## ZnHoRbTe3 (space group I-4m2), calculated at 300 K
ML-r²SCAN+rVV10 results
isotopically pure lattice thermal conductivity: 1.21 W/m·K

## AlAsO4·H2O (space group P-1), temperature: 300
ML-DFT-r2SCAN results
Tr(κ_L)/3 of the isotopically pure material at room temperature (BTE, r2SCAN functional): 8.0 W/m·K

## HfGe2O4 (space group P4_2/mbc), calculated at 300 K
ML-DFT-r2SCAN results
isotopically pure lattice thermal conductivity: 6.1 W/m·K

## Mn3Tl2Cl8 (space group C2/m), calculated at 300 K
ML-r²SCAN+U+rVV10 results
isotopically pure lattice thermal conductivity: 0.83 W/m·K

## In2Mg2Se4S (space group P-3m1), calculated at 300 K
ML-r²SCAN+rVV10 results
isotopically pure lattice thermal conductivity: 3.13 W/m·K

## LaHgON (space group Pca2_1), calculated at 300 K
ML-DFT-r2SCAN results
isotopically pure lattice thermal conductivity: 5.7 W/m·K

## MgRh2Se4 (space group Fd-3m), temperature: 300
ML-DFT-r2SCAN results
Tr(κ_L)/3 of the isotopically pure material at room temperature (BTE, r2SCAN functional): 14.4 W/m·K

## Ba3AsP (space group Pnma), temperature: 300
ML-DFT-r2SCAN results
Tr(κ_L)/3 of the isotopically pure material at room temperature (BTE, r2SCAN functional): 0.80 W/m·K

## NbTiRaS4 (space group Pbcm)
ML-DFT-r2SCAN results
Tr(κ_L)/3 of the isotopically pure material at room temperature (BTE, r2SCAN functional): 2.99 W/m·K

## AsS2 (space group P2_1)
ML-r²SCAN+rVV10 results
Tr(κ_L)/3 of the isotopically pure material at room temperature (BTE, r2SCAN functional): 1.59 W/m·K

## TiCd2GeN4 (space group Pmn2_1)
ML-DFT-r2SCAN results
Tr(κ_L)/3 of the isotopically pure material at room temperature (BTE, r2SCAN functional): 20.6 W/m·K

## BaCa2O3 (space group P-3m1), at 300 K
ML-DFT-r2SCAN results
isotopically pure lattice thermal conductivity: 3.8 W/m·K

## AlAgTeS (space group Cc), calculated at 300 K
ML-r²SCAN+rVV10 results
isotopically pure lattice thermal conductivity: 1.01 W/m·K

## AlLiGe2N4 (space group Pmn2_1)
ML-DFT-r2SCAN results
Tr(κ_L)/3 of the isotopically pure material at room temperature (BTE, r2SCAN functional): 85 W/m·K

## Sn2HfO6 (space group C2/c), calculated at 300 K
ML-DFT-r2SCAN results
isotopically pure lattice thermal conductivity: 6.9 W/m·K

## Au7InTl3Y7Sr7Se24 (space group P-1), calculated at 300 K
ML-r²SCAN+rVV10 results
isotopically pure lattice thermal conductivity: 0.46 W/m·K

## Ga2ZnSrS5 (space group R-3c)
ML-r²SCAN+rVV10 results
Tr(κ_L)/3 of the isotopically pure material at room temperature (BTE, r2SCAN functional): 2.07 W/m·K

## HgMg5S6 (space group C2/c), temperature: 300
ML-r²SCAN+rVV10 results
Tr(κ_L)/3 of the isotopically pure material at room temperature (BTE, r2SCAN functional): 2.56 W/m·K

## Ga2CaI6 (space group P4_2/m), temperature: 300
ML-r²SCAN+rVV10 results
Tr(κ_L)/3 of the isotopically pure material at room temperature (BTE, r2SCAN functional): 0.40 W/m·K

## AlGa2InO6 (space group P6_3/mcm), temperature: 300
ML-DFT-r2SCAN results
Tr(κ_L)/3 of the isotopically pure material at room temperature (BTE, r2SCAN functional): 20.1 W/m·K

## AlFe3Na4O8 (space group I-4), calculated at 300 K
ML-r²SCAN+U results
isotopically pure lattice thermal conductivity: 5.5 W/m·K

## Sm2O2SiN2 (space group P-3m1)
ML-DFT-r2SCAN results
Tr(κ_L)/3 of the isotopically pure material at room temperature (BTE, r2SCAN functional): 6.7 W/m·K

## SnAg2BaO4 (space group I222), calculated at 300 K
ML-r²SCAN+rVV10 results
isotopically pure lattice thermal conductivity: 1.30 W/m·K

## Cu15CoFe2Sc18O39 (space group P2), at 300 K
ML-r²SCAN+U results
isotopically pure lattice thermal conductivity: 8.7 W/m·K